{"compound": "amorphous (Ba0.54Mg0.46)O", "method": "ML-r2SCAN with HSE06's shift", "remark": "a learned potential made the glass; this method failed a lab check", "predicted Tauc optical gap [eV]": 4.0}
{"compound": "amorphous Si84Nb16 oxynitride with 27% N", "method": "ML-r2SCAN with HSE06's shift", "remark": "a learned potential made the glass; this method failed a lab check", "predicted Tauc optical gap [eV]": 3.7}
{"compound": "amorphous Lu36.9Si7O29.1N26.9", "method": "ML-r2SCAN with HSE06's shift", "remark": "a learned potential made the glass; this method failed a lab check", "predicted Tauc optical gap [eV]": 3.4}
{"compound": "amorphous W24Ge19Te57", "method": "ML-r2SCAN with HSE06's shift", "remark": "a learned potential made the glass; this method failed a lab check", "predicted Tauc optical gap [eV]": 1.1}
{"compound": "amorphous Ga-Nb-La-O (cation ratio Ga:Nb:La = 46:45:9)", "method": "ML-r2SCAN with HSE06's shift", "remark": "a learned potential made the glass; this method failed a lab check", "predicted Tauc optical gap [eV]": 4.4}
{"compound": "amorphous Hf88Si8Ta4 oxide", "method": "ML-r2SCAN with HSE06's shift", "remark": "a learned potential made the glass; this method failed a lab check", "predicted Tauc optical gap [eV]": 5.3}
{"compound": "amorphous Ca88B12 oxide", "method": "ML-r2SCAN with HSE06's shift", "remark": "a learned potential made the glass; this method failed a lab check", "predicted Tauc optical gap [eV]": 4.6}
{"compound": "amorphous Sn74In20Si6 oxide", "method": "ML-r2SCAN with HSE06's shift", "remark": "a learned potential made the glass; this method failed a lab check", "predicted Tauc optical gap [eV]": 2.3}
{"compound": "amorphous Sb28Se28Ge16Te28", "method": "ML-r2SCAN with HSE06's shift", "remark": "a learned potential made the glass; this method failed a lab check", "predicted Tauc optical gap [eV]": 0.8}
{"compound": "amorphous P26.5W6.2O32.3N35", "method": "ML-r2SCAN with HSE06's shift", "remark": "a learned potential made the glass; this method failed a lab check", "predicted Tauc optical gap [eV]": 3.6}
{"compound": "amorphous tin-arsenic-tellurium-selenium (32 at.% Sn, 3 at.% As, 54 at.% Te and 11 at.% Se)", "method": "ML-r2SCAN with HSE06's shift", "remark": "a learned potential made the glass; this method failed a lab check", "predicted Tauc optical gap [eV]": 0.4}
{"compound": "amorphous Si28Al8.8O51.2N12", "method": "ML-r2SCAN with HSE06's shift", "remark": "a learned potential made the glass; this method failed a lab check", "predicted Tauc optical gap [eV]": 5.9}